Estimates, from a fitted model

ML-estimated band gap [electron volts]
Na₀.₅Li₀.₅O₂ is 1.81
B0.33Ga0.67N is 4.17
KSi₂N₃ is 5.27
B₀.₇F₀.₃ is 3.41
NbO₇Pr₃ is 3.65
Cs0.992Lu1.096Gd0.03S0.75Te1.25 is 2.50
BaNaAl₅O₉ is 5.85
Ge₂S is 1.03